{"compound": "Fe4MnV5", "space_group": "P4/mmm", "method": "ML-r²SCAN", "bulk modulus [GPa]": 119}
{"compound": "CdIn4As4Se", "space_group": "R3m", "system": "at 300 K", "method": "ML-r2SCAN+rVV10", "isotopically pure κph [W/m·K]": 10.1}
{"compound": "Bi2InRb3", "space_group": "Ibam", "system": "Bi vacancy (V_Bi)", "method": "ML-r2SCAN with HSE06 band edges", "remark": "further charges may be stable", "(1−/0) charge transition level above the VBM [eV]": 0.66}
{"compound": "Mg2TaN3", "space_group": "C2/m", "system": "Al on Mg's site, in the growth that favours it most", "method": "ML-r2SCAN with HSE06 band edges", "remark": "further charges may be stable", "formation energy ΔEf with the Fermi level at the center of the bandgap [eV]": 0.00}
{"compound": "Al2SiPb2O7", "space_group": "Cc", "system": "at 300 K", "method": "ML-r²SCAN", "isotopically pure κph [W/m·K]": 1.53}
{"compound": "TiNbSnC", "space_group": "P63mc", "system": "(10-10) surface", "method": "ML-r²SCAN", "work function [eV]": 3.86}
{"compound": "BiTbSr", "space_group": "I4/mmm", "method": "ML-DFT-LDA", "remark": "4f levels left out", "estimated bandgap energy [eV]": 0.00}
{"compound": "monolayer MoS2 on NbC(100)", "method": "ML-r2SCAN+rVV10 with HSE06 band edges", "remark": "this method failed a lab check", "Schottky barrier Φn [eV]": 0.19}
{"compound": "GaRbTe2", "space_group": "I4/mcm", "method": "ML-r2SCAN+rVV10", "average electron effective mass [m₀]": 0.30}
{"compound": "TlSmW2O8", "space_group": "C2/c", "method": "an ML model of an optimally tuned hybrid with spin-orbit coupling", "remark": "4f levels left out", "estimated bandgap energy [eV]": 4.72}
{"compound": "BaSO4", "space_group": "Pnma", "system": "interstitial O", "method": "ML-HSE", "remark": "further charges may be stable", "(1−/0) charge transition level above the VBM [eV]": 3.32}
{"compound": "Au4CsSb12 (100) surface", "space_group": "Im-3", "method": "ML-r²SCAN", "work function [eV]": 4.21}
{"compound": "melt-quenched amorphous Ti0.52Si0.48O1.53N0.31", "method": "ML-r²SCAN", "remark": "a learned potential made the glass", "formation energy [eV per atom]": -2.59}
{"compound": "β-Ga1.75In0.25O3–β-AlGaO3 heterointerface, coherently strained to (010)-oriented β-In0.25Ga1.75O3", "method": "an ML model of a dielectric-dependent hybrid+SOC", "remark": "this method failed a lab check", "valence band offset ΔEv (positive if lower in β-AlGaO3) [eV]": -0.05}
{"compound": "Na0.5Ag0.5TaO3/PbHf0.5Ge0.5O3 on SrTiO3(001)", "method": "an ML model of a dielectric-dependent hybrid+SOC", "remark": "this method failed a lab check", "valence band offset ΔEv (positive if lower in PbHf0.5Ge0.5O3) [eV]": -0.31}
{"compound": "Hf7Mg2O16", "space_group": "P-1", "method": "ML-r²SCAN", "bulk modulus [GPa]": 187}